Estimates from a network trained on simulations (not first-principles results)

Q: What does ML-r2SCAN with HSE06 band edges give for a Mo3Os contact to Ga2AsP (110) (remark: this method failed a lab check)?
A: The electron barrier is 0.94 eV.

Task: estimate the ML-r2SCAN with HSE06 band edges result for a Nb3Sn contact to AlGaN2 (000-1) (remark: this method failed a lab check).
Answer: electron barrier 1.73 eV

Q: What does ML-r2SCAN with HSE06 band edges give for a Mo3Si contact to 6H-SiC (0001) (remark: this method failed a lab check)?
A: The electron barrier is 0.94 eV.

Q: What does ML-r2SCAN with HSE06 band edges give for a Ta2Co contact to GaN (10-10) (remark: this method failed a lab check)?
A: The electron barrier is 0.66 eV.

Task: estimate the ML-r2SCAN with HSE06 band edges result for a Hf2Cu contact to GaAs (100) (remark: this method failed a lab check).
Answer: electron barrier 0.44 eV

Task: estimate the ML-r2SCAN with HSE06 band edges result for a Be2Fe contact to 3C-SiC (100) (remark: this method failed a lab check).
Answer: electron barrier 0.29 eV

Task: estimate the ML-r2SCAN with HSE06 band edges result for MoP on ZnO(0001) (remark: this method failed a lab check).
Answer: electron barrier -0.11 eV

Task: estimate the ML-r2SCAN with HSE06 band edges result for a V2C contact to H-terminated diamond (111) (remark: this method failed a lab check).
Answer: electron barrier 4.63 eV

Task: estimate the ML-r2SCAN with HSE06 band edges result for a PdCoO2 contact to SiGe (110) (remark: this method failed a lab check).
Answer: electron barrier 0.39 eV

Q: What does ML-r2SCAN with HSE06 band edges give for a Ni2Ga3 contact to Ge (100) (remark: this method failed a lab check)?
A: The electron barrier is 0.57 eV.

Task: estimate the ML-r2SCAN with HSE06 band edges result for a TiPdGe contact to AlGaN2 (000-1) (remark: this method failed a lab check).
Answer: electron barrier 1.62 eV

Task: estimate the ML-r2SCAN with HSE06 band edges result for a ScNi2Ga contact to InAlAs2 (001) (remark: this method failed a lab check).
Answer: electron barrier 0.25 eV